Task: estimate the ML-DFT-r2SCAN result for trigonal Al2Ba3Ge4O14 (P321).
Answer: intensity of the strongest infrared line 2352 km/mol